# Learned estimates of DFT results (not simulated directly)

ML-r2SCAN+rVV10 predicts that a GaSb(110) (F$\bar{4}$3m)/RbCaF$_3$(110) (Pm$\bar{3}$m) junction (remark: this method failed a lab check) has a work of separation per unit area of 0.62 J m⁻². ML-r2SCAN+rVV10 gives P42/mnm MgF2(110) on R-3m KNdS2(10-14), fit 2 (remark: this method failed a lab check) a work of separation per unit area of 0.50 J m⁻². ML-r2SCAN+rVV10 predicts that an AgYTe$_2$(100) (P$\bar{4}$2$_1$m)/InGaP$_2$(001) (P$\bar{4}$m2) [zincblende (100)] junction (remark: this method failed a lab check) has a work of separation per unit area of 0.58 J m⁻². ML-r2SCAN+rVV10 predicts that a TcP$_3$(100) (Pnma)/NaN$_3$(01$\bar{1}$2) (R$\bar{3}$m) junction (remark: this method failed a lab check) has a work of separation per unit area of 0.39 J m⁻². ML-r2SCAN+rVV10 gives a RbO(011) (Immm)/SiO$_2$(10$\bar{1}$0) (P3$_2$21) junction, lattice match 2 (remark: this method failed a lab check) a work of separation per unit area of 0.87 J m⁻². ML-r2SCAN+rVV10 gives Pm-3m PrHg(110) on P63/mmc MoSe2(0001) (remark: this method failed a lab check) a work of separation per unit area of 0.88 J m⁻². ML-r2SCAN+rVV10 gives a NiSb(10$\bar{1}$0) (P6$_3$/mmc)/SrMnO$_3$(100) (Pm$\bar{3}$m) junction (remark: this method failed a lab check) a work of separation per unit area of 1.25 J m⁻². ML-r2SCAN+rVV10 gives a RbYS$_2$(10$\bar{1}$4) (R$\bar{3}$m)/WSe$_2$(0001) (P6$_3$/mmc) junction (remark: this method failed a lab check) a work of separation per unit area of 0.33 J m⁻². ML-r2SCAN+rVV10 gives Fm-3m ScAs(100) on P-4m2 Si3Ge(112) [diamond structure (110)] (remark: this method failed a lab check) a work of separation per unit area of 1.35 J m⁻². ML-r2SCAN+rVV10 predicts that a SiC(110) (F$\bar{4}$3m)/GaAs(100) (F$\bar{4}$3m) junction (remark: this method failed a lab check) has a work of separation per unit area of 2.14 J m⁻². ML-r2SCAN+rVV10 gives a Lu$_2$WO$_6$(001) (P2/c)/InGaP$_2$(001) (P$\bar{4}$m2) [zincblende (100)] junction, lattice match 4 (remark: this method failed a lab check) a work of separation per unit area of 1.15 J m⁻². ML-r2SCAN+rVV10 gives a RbHoO$_2$(0001) (R$\bar{3}$m)/Ba$_3$W$_2$O$_9$(01$\bar{1}$2) (R$\bar{3}$c) junction (remark: this method failed a lab check) a work of separation per unit area of 0.25 J m⁻².